Within ML-r2SCAN meta-GGA, crystalline Ag3Ti on amorphous HfO2 (remark: a learned potential made the glass) is found to have an unrelaxed W_sep of 2.3 J m-2. crystalline PdC on amorphous ZrO2 with 4.5 O/nm² between them was studied in ML-r2SCAN meta-GGA (remark: a learned potential made the glass), where its unrelaxed W_sep equals 2.9 J m-2. CrGa on amorphous SiO2 was studied in ML-r2SCAN meta-GGA (remark: a learned potential made the glass), where its unrelaxed W_sep equals 0.1 J m-2. Within ML-r2SCAN meta-GGA, the interface between WY and amorphous HfO2 (remark: a learned potential made the glass) is found to have an unrelaxed W_sep of 3.4 J m-2. Within ML-r2SCAN meta-GGA, OsTi on amorphous ZrO2 with 4.5 O/nm² between them (remark: a learned potential made the glass) is found to have an unrelaxed W_sep of 4.2 J m-2. Within ML-r2SCAN meta-GGA, the interface between Pt3Sr and amorphous Al2O3 (remark: a learned potential made the glass) is found to have an unrelaxed W_sep of 1.5 J m-2. Within ML-r2SCAN meta-GGA, the interface between Al3Y and amorphous HfO2 (remark: a learned potential made the glass) is found to have an unrelaxed W_sep of 2.2 J m-2. the interface between AlMo and amorphous HfO2, with 7 interfacial O atoms per nm² was studied in ML-r2SCAN meta-GGA (remark: a learned potential made the glass), where its unrelaxed W_sep equals 3.1 J m-2. the interface between Pt3Bi and amorphous HfO2 was studied in ML-r2SCAN meta-GGA (remark: a learned potential made the glass), where its unrelaxed W_sep equals 0.6 J m-2. Within ML-r2SCAN meta-GGA, the interface between Fe3Sn and amorphous HfSiO4 (remark: a learned potential made the glass) is found to have an unrelaxed W_sep of 0.3 J m-2. the interface between Al3Mo and amorphous HfSiO4 was studied in ML-r2SCAN meta-GGA (remark: a learned potential made the glass), where its unrelaxed W_sep equals 1.0 J m-2. the interface between AgTa and amorphous HfO2 was studied in ML-r2SCAN meta-GGA (remark: a learned potential made the glass), where its unrelaxed W_sep equals 1.0 J m-2.